Surrogate-model predictions

When a nearest-neighbor pair of substitutional Zn on the Ga sublattice and Y substituting for Ga in zinc-blende GaP is calculated with ML-predicted HSE06, the pair binding energy for a Fermi level at the valence band's top is 0.04 eV.
We ran surrogate HSE06 on B on Si's site next to Ca on Si's site in sinoite (Si2N2O) and found that its binding energy (attraction positive) for B_Si(-1) + Ca_Si(-2) → B_Si–Ca_Si(-3) is -1.07 eV.
When Li on Be's site next to interstitial C in wurtzite BeO is calculated with estimated HSE06, the binding energy for Li_Be(-1) + C_i(+2) → Li_Be–C_i(+1) is 2.01 eV.
When the Sb_Ge-Mn_i pair in alpha-Ge is calculated with estimated HSE06, the binding energy at E_F = the valence band's top is -0.4 eV.
When a complex of Al substituting for C and a Fe atom at an interstitial site in C (Fd-3m) is calculated with ML-predicted HSE06, the binding energy of the neutral pair is 4.58 eV.
When Ni at an interstitial site as a nearest neighbour of Ag at a site normally held by Si in silicon is calculated with ML-estimated HSE06, the charge-conserving binding energy for Ag_Si(-1) + Ni_i(0) → Ag_Si–Ni_i(-1) is 0.9 eV.
We ran ML-estimated HSE06 on the C_S-Mo_Zn complex in zinc-blende ZnS (F-43m) and found that its binding energy of the neutral pair is 3 eV.
When Lu on Si's site next to P on Si's site in β-Si3N4 (P63/m) is calculated with surrogate HSE06, the defect-pair binding energy for Lu_Si(-1) + P_Si(-1) → Lu_Si–P_Si(-2) is 0.14 eV.
When a H_i interstitial beside a Ge atom occupying a Hf site in HfSiO4 (I41/amd) is calculated with estimated HSE06, the pair binding energy (Ge_Hf(-2) + H_i(-1) → Ge_Hf–H_i(-3)) is -0.23 eV.
When substitutional Zn on the Ge site in the first coordination shell of C occupying one O site in rutile GeO2 is calculated with estimated HSE06, the binding energy of the pair in charge state -2 is 0.09 eV.
We ran surrogate HSE06 on one K atom in an interstitial position and an extra H atom between lattice sites side by side in InGaZnO4 (P2/m) (an ordered alloy) and found that its binding energy at E_F = mid-gap is -0.15 eV.
We ran ML-estimated HSE06 on the first-neighbour pair formed by a single Na atom replacing Al and one Sn atom in place of a host Al atom in wurtzite AlN and found that its complex binding energy for total charge 0 is 0.7 eV.
When a Cr_i interstitial beside a vacant In site in bixbyite In2O3 is calculated with ML-estimated HSE06, the charge-conserving binding energy for v_In(-1) + Cr_i(+1) → v_In–Cr_i(0) is 4.66 eV.
We ran estimated HSE06 on the nearest-neighbour pair of Mg at a site normally held by Zr and the Nb-on-Zr substitution in monoclinic ZrO2 and found that its binding energy when E_F lies at the conduction band's bottom is -0.3 eV.
We ran ML-estimated HSE06 on the nearest-neighbour configuration of H at an interstitial site and an extra Li atom between lattice sites in β-Ga2O3 and found that its stabilization energy of the pair in H_i(+1) + Li_i(+1) + 2 e⁻ → H_i–Li_i(0) is 0.03 eV.
When the Si-on-O substitution next to B substituting for Hf in HfO2 (Pca21) is calculated with ML-estimated HSE06, the binding energy with the Fermi level at mid-gap is 3.75 eV.
When a complex of C in place of one Ga atom and W in place of one Ga atom in wurtzite GaN is calculated with surrogate HSE06, the binding energy when E_F lies at the conduction band's bottom is 1.04 eV.
When the first-neighbour pair formed by substitutional Fe on the Y site and Co at an interstitial site in bixbyite Y2O3 is calculated with estimated HSE06, the energy lowering upon pairing, Fe_Y(0) + Co_i(+2) → Fe_Y–Co_i(+2) is 0.65 eV.
When the Cl_O substitutional defect directly beside Si at a site normally held by Zn in wurtzite ZnO is calculated with ML-HSE06, the energy gain upon Cl_O(+1) + Si_Zn(+2) → Cl_O–Si_Zn(+3) is -1.72 eV.
We ran ML-estimated HSE06 on the Al_La-Ta_La complex in hexagonal La2O3 and found that its binding energy (positive if they attract) (Al_La(+1) + Ta_La(+2) → Al_La–Ta_La(+3)) is 0.12 eV.
We ran estimated HSE06 on a vacancy on the C site beside Hf substituting for C in 4H-SiC and found that its binding energy at E_F = the valence band's top is 0.26 eV.
We ran estimated HSE06 on Ge at a Mo site paired with interstitial Cu in molybdenite (MoS2) (P63/mmc) and found that its binding energy (positive if they attract) (Ge_Mo(-2) + Cu_i(+1) → Ge_Mo–Cu_i(-1)) is 1.24 eV.
We ran ML-HSE06 on Sc substituting for B next to Sn replacing a B atom in cubic BAs and found that its reaction energy gain for Sc_B(0) + Sn_B(+1) → Sc_B–Sn_B(+1) is -0.03 eV.
When As substituting for P paired with Ta occupying one In site at nearest-neighbour distance in zinc-blende InP (F-43m) is calculated with ML-HSE06, the complex binding energy, As_P(0) + Ta_In(+2) → As_P–Ta_In(+2) is 0.04 eV.